These calculated values have been blurred a little, so none is exact

1. HfO2 (space group Pca21), Mg on Hf's site next to Zr on Hf's site: approximate HSE06 hybrid DFT binding energy (positive if they attract) (Mg_Hf(-2) + Zr_Hf(0) → Mg_Hf–Zr_Hf(-2)) 0.16 eV
2. α-Al2O3 (space group R-3c), C on O's site next to interstitial H: approximate HSE06 hybrid DFT transition level above valence band (+1/0) 2.33 eV